Machine-learning estimates, not calculations

* 2H-WSe2, Nb-on-W substitution next to one La atom in place of a host W atom: ML-predicted HSE06 binding energy (Fermi level at the valence band's top) 0.72 eV
* litharge-type SnO, Ba substituting for Sn directly beside O on the Sn sublattice: surrogate HSE06 pair binding energy (Ba_Sn(0) + O_Sn(0) → Ba_Sn–O_Sn(0)) 0.81 eV